formula  space group  case  functional  remark  transition level above valence band (+1/0) [eV]
CdZnS2  P-4m2  Li incorporated on the Cd sublattice  ML-r²SCAN with HSE06 band edges  further charges may be stable  0.16
MgBe2O3  Imm2  Ga incorporated on the O sublattice  ML-r²SCAN with HSE06 band edges  further charges may be stable  3.79